Machine-learned estimates follow: all values approximate what the named method would give, and none is a calculation or measurement. Some random noise has been added.

Turning to an extra Ni atom between lattice sites placed at the Zr5Te4-on-Si(110) interface (remark: an idealized interface), the ML-estimated r2SCAN minimum segregation energy (interface minus semiconductor interior, at the most favourable site) amounts to -2.9 eV.
For an interstitial Ag atom at the interface of Ti2In5 on Si(111) (remark: an idealized interface), we find the ML-estimated r2SCAN interface segregation energy to be -2.0 eV.
System: an extra Sc atom between lattice sites placed at the ScNi2Ga-on-Si(001) interface (remark: an idealized interface); functional: ML-estimated r2SCAN; best-site segregation energy (interface minus semiconductor interior): -2.2 eV.
The ML-estimated r2SCAN energy of segregation (dopant at the optimal interface site minus dopant in the semiconductor) for one O atom in an interstitial position at an interface site in the YCu2/Si(111) stack (remark: an idealized interface) is -0.7 eV.
The short answer is that the ML-estimated r2SCAN interface segregation energy for an extra Ta atom between lattice sites placed at the TiIr-on-Si(001) interface (remark: an idealized interface) is -2.0 eV.
Modelling the N interstitial at the boundary between Si(110) and a film of ScNi2Ga (relaxed from COD 1523490) (remark: an idealized interface) with ML-estimated r2SCAN, one finds that the interface segregation energy (referenced to the dopant inside the semiconductor, negative if the best interface site attracts it) is -1.9 eV.
